Surrogate-model predictions

estimated HSE06 run on baddeleyite-type hafnium(IV) oxide, vacancy-N pair (V_Hf–N_O) finished: binding energy (positive if they attract) (N_O(+4) + v_Hf(0) → N_O–v_Hf(+4)) = 4.93 eV
ML-HSE06 run on hafnium zirconate (HfZrO4) (Pc, monoclinic), Li-Ca pair (Li_Zr–Ca_Zr), chemically ordered alloy (remark: shallow levels aren't counted) finished: transition level above valence band (-2/-3) = 1.66 eV
ML-predicted HSE06 run on monoclinic zirconium(IV) oxide, W-Cl pair (W_Zr–Cl_O) (remark: shallow levels aren't counted) finished: transition level above valence band (+5/+3) = 0.19 eV
ML-estimated HSE06 run on anatase (titanium(IV) oxide), Ni-Cr pair (Ni_i–Cr_i) (remark: shallow levels aren't counted) finished: transition level above valence band (+6/+5) = 1.36 eV
estimated HSE06 run on 4H-SiC (P63mc), Ga on Si's site next to interstitial Na finished: binding energy (positive if they attract) (Fermi level at the valence band's top) = 0.44 eV
estimated HSE06 run on wurtzite gallium mononitride, Ni-Li pair (Ni_i–Li_i) (remark: shallow levels aren't counted) finished: transition level above valence band (+2/+1) = 1.31 eV
surrogate HSE06 run on α-quartz silicon(IV) oxide, P-Nb pair (P_O–Nb_Si) (remark: shallow levels aren't counted) finished: transition level above valence band (+3/+2) = 0.85 eV
estimated HSE06 run on beta-Ga2O3 (C2/m), Y on Ga's site next to interstitial H finished: binding energy (positive if they attract) (Y_Ga(0) + H_i(+1) → Y_Ga–H_i(+1)) = 0.13 eV
surrogate HSE06 run on alpha-beryllium monoxide, Ti-Hf pair (Ti_Be–Hf_Be) finished: binding energy (positive if they attract) (Hf_Be(+2) + Ti_Be(+1) → Hf_Be–Ti_Be(+3)) = -1.17 eV
ML-r2SCAN run on diamond-cubic carbon, Lu interstitial migration, q=+1 finished: migration barrier = 3.22 eV
ML-HSE06 run on hexagonal boron nitride, Sr-C pair (Sr_B–C_B) finished: binding energy (positive if they attract) (between neutral defects) = 3.64 eV
surrogate HSE06 run on θ-Al2O3 (C2/m), As on O's site next to a vacancy of O finished: binding energy (positive if they attract) (As_O(+1) + v_O(+2) → As_O–v_O(+3)) = -0.11 eV
ML-HSE06 run on diamond cubic Si (Fd-3m), Pt on Si's site next to interstitial N finished: binding energy (positive if they attract) (Pt_Si(0) + N_i(0) → Pt_Si–N_i(0)) = 1.47 eV